ML estimates for possibly hypothetical materials (not first-principles results).

## amorphous Al45Si25Sr20B10 oxide
ML-r²SCAN+rVV10 results
remark: a learned potential made the glass
E_form: -3.14 eV atom⁻¹